Q: What does ML-r²SCAN with HSE06 band edges give for a vanadium-site vacancy (v_V) in ZnV2O6 (zinc metavanadate) (Pbcn) (defect formation energy minimized over growth conditions) (remark: further charges may be stable)?
A: The formation energy with Fermi level in mid gap is 5.78 eV.

Task: estimate the ML-r²SCAN and r²SCAN+rVV10 result for Pr2SmSc2InS9 (Pmc2_1).
Answer: static permittivity 18.3

Task: estimate the ML-DFT (r2SCAN) result for a (101)-oriented Ti3FeCo2 surface (P4/mmm).
Answer: work function 3.65 eV

Q: What does ML-DFT (r2SCAN) give for a (01-12)-oriented SiAu surface (R-3m)?
A: The surface energy is 0.71 J/m2.